# A fitted model's guesses for possibly hypothetical materials

Formula, Space group, Functional, Result
Ga₂₁Cu₂Sn₃As₆, "P4/mmm, #123", ML-r²SCAN, lowest volume plasmon energy Ep 15 eV
LiThAgTe₃, "P1, #1", ML-r2SCAN shifted to the HSE06 gap, Δn (long-wavelength limit) 0.11
Mn₂InGaO₇, "I4₁/amd, #141", ML-r2SCAN+U, B 211 GPa
W₂Co₃P, "P6₃/mmc, #194", ML-r²SCAN, average acoustic velocity 4.0 km/s